Estimates, from a fitted model

Columns: ML-estimated elastic constant C44 [GPa]; ML-estimated volume per atom [Å³ per atom]; ML-estimated heat of formation [eV/atom]; ML-estimated melting point [kelvin]
ordered Cs0.5Rb0.5I | 4.68 48.2 -1.77 850
FI | 8.1 25.2 -0.87 350
Hg0.01Mn3Sn0.99 | 45.8 15.82 -0.05 1300
Fe0.8958Bi0.0471O | 50.0 10.44 -1.46 1500
Fe0.98Sr0.02CO3 | 38.8 9.87 -1.58 1200
Fm-3m Cd0.08Ca0.92 | 14.6 41.7 -0.09 950
NO4Yb | 35.2 11.91 -1.76 1100
Al0.24Si0.56Co6.32W0.88 | 138 11.42 -0.13 1500
Br3Na7O2 | 17.4 20.7 -1.65 990
V0.53Cr0.47 | 49.2 12.75 -0.06 2000
B2Ho2Mg3O13Sn2 | 66 11.01 -2.93 2000
Eu0.94Ba0.06 (Im-3m, cubic) | 15.1 47.7 -0.08 1100
AlZn3 | 32.1 15.43 -0.06 720
TlYbO2 | 32.4 16.16 -2.50 1700
Ca13Au4 | 10.2 33.8 -0.46 1000
PrSi1.9Ge0.1Ru2 | 71 17.18 -0.87 2100
EuMo0.91Fe0.09O3 | 74 12.57 -2.67 1900
Fe4Ir2O9 | 79 10.45 -1.38 1600
AlCd2P5Si2 | 51 20.8 -0.39 1500
Cu2.95Au0.05P | 41.0 12.95 -0.10 1100
V0.9W0.1 | 40.1 14.02 -0.03 2100
Hf0.95Zr0.05FeCl6 | 9.1 25.1 -1.73 820
Zn5Te3S2 | 33.7 24.4 -0.76 1500
In0.95Sn0.05 | 9.3 26.4 -0.03 400